Machine-learning estimates, not calculations

a film of Sm2O2S(0001) on KPrTe2(10-14) was studied in ML-r2SCAN+rVV10, where its work of separation equals 0.6 J/m².
Within ML-r2SCAN+rVV10, a film of ilmenite-type CaSnO3(0001) on SrCu2O2(100) is found to have a work of separation of 1.27 J/m².
Within ML-r2SCAN+rVV10, Im-3m Cr(110) on P-421m BaSe3(100) (remark: this method failed a lab check: work of separation) is found to have a work of separation of 2.95 J/m².
Within ML-r2SCAN+rVV10, P213 RhSi(100) on I4/mcm V5Si3(100) is found to have a work of separation of 4.48 J/m².
Within ML-r2SCAN+rVV10, the Be(0001)–Ti-terminated Ti5Si3(0001) interface (remark: this method has passed no lab check, and failed one on pairs that react) is found to have a work of separation of 3.1 J/m².
Within ML-r2SCAN+rVV10, a film of MnAl(001) on KHoS2(10-14) (remark: this method failed a lab check: work of separation) is found to have a work of separation of 1.49 J/m².
Within ML-r2SCAN+rVV10, a film of PdCoO2(01-12) on Tb2O2Te(103) (remark: this method failed a lab check: work of separation) is found to have a work of separation of 1.52 J/m².
Within ML-r2SCAN+rVV10, a film of PtSe2(0001) on IrSi(101) is found to have a work of separation of 0.77 J/m².